Learned estimates of DFT results for possibly hypothetical materials (not calculations):

At the ML-RPBE level, the (211) facet of cubic Zn8SSe7 (F-43m) shows an adsorption energy of H by RPBE of 1.25 eV.
According to ML-r2SCAN meta-GGA, the (102) facet of tetragonal Fe35Zr6Hf4 (P4/mmm) has an adsorption energy of H by r2SCAN of -0.98 eV.
At the ML-RPBE level, the (11-20) surface of BTa3O9 (P63/m) shows an adsorption energy of O by RPBE of 2.75 eV.
At the ML-r2SCAN meta-GGA level, the (10-2) facet of monoclinic Ta3ScO9 (P21/m) shows an adsorption energy of F by r2SCAN of 1.21 eV.
At the ML model of the study of adsorption in HSE06 (starting from r2SCAN's structures) level, the (11-1) facet of monoclinic Sc3FeO6 (C2/c) shows an adsorption energy of H by HSE06 of -0.53 eV.
According to ML-r2SCAN meta-GGA, the (01-12) facet of rhombohedral Au2Fe2NbTi3Y (R3m) has an adsorption energy of CH3 by r2SCAN of -0.32 eV.
At the ML model of the study of adsorption in HSE06 (starting from r2SCAN+rVV10's structures) level, the (10-10) surface of PuPt5 (P6/mmm) shows an adsorption energy of O by HSE06 of -0.49 eV.
According to an ML model of the study of adsorption in HSE06 (starting from r2SCAN's structures), the (001) surface of RhCuSi (Pnma) has an adsorption energy of H by HSE06 of -0.30 eV.
According to an ML model of the study of adsorption in HSE06+D4 (starting from r2SCAN's structures), the (001) surface of PtRhTe4 (P2/m) has an adsorption energy of H by HSE06+D4 of 0.11 eV.
According to ML-RPBE, the (001) facet of monoclinic WScMgNaO6 (P21) has an adsorption energy of H by RPBE of 0.58 eV.
At the ML-BEEF-vdW, on RPBE's structures level, the (11-20) facet of trigonal LiInTe3Os (P3m1) shows an adsorption energy of O by BEEF-vdW of 0.23 eV.
According to ML-RPBE, the (11-20) surface of FeAu3Sn4 (P63mc) has an adsorption energy of H by RPBE of 0.03 eV.
At the ML model of the study of adsorption in HSE06+D4 (starting from r2SCAN+rVV10's structures) level, the (001) facet of monoclinic GaAu6Se2 (P21/m) shows an adsorption energy of O by HSE06+D4 of 2.38 eV.
According to ML-RPBE, the (21-30) facet of hexagonal AlRuU (P-62m) has an adsorption energy of H by RPBE of -0.54 eV.
At the ML model of the study of adsorption in HSE06+D4 (starting from r2SCAN's structures) level, the (10-12) facet of trigonal Pd3Bi4Ni9 (P-3m1) shows an adsorption energy of OH by HSE06+D4 of -0.02 eV.
At the ML-r2SCAN meta-GGA level, the (10-10) facet of hexagonal AlFe2C (P63/mmc) shows an adsorption energy of COOH by r2SCAN of -1.49 eV.